A fitted model's guesses for possibly hypothetical materials (not first-principles results):

- Sr3CaGe2 (No. 72), (010) surface, from the bulk band edges: ML-DFT (r2SCAN) IP 2.3 eV
- Bi5AsRhNO14 (No. 35), (101) surface: ML-r²SCAN+D3 IP 5.0 eV
- Ba2GdScCdTeO9 (No. 3): ML-r²SCANh static ε_r 19
- MgP6N12H4 (No. 64), manganese substituting for magnesium (MnMg): ML-r²SCAN with HSE06 band edges (remark: further charges may be stable) charge-state transition level (+/0) referenced to the VBM 1.4 eV
- β-Ga2O3(-201)–Pt3Pb interface: ML-DFT (r2SCAN) interfacial energy 1.1 J m⁻²
- Co4NiRhIr2 (P4/mmm): ML-DFT (r2SCAN) bulk modulus K 234 GPa
- Tl2PbMnBr6 (No. 148), (10-11) surface, from the bulk band edges: ML-hybrid DFT (HSE06) IP 6.7 eV
- BeSnPS (No. 156): ML-hybrid DFT (HSE06) estimated E_g 0.0 eV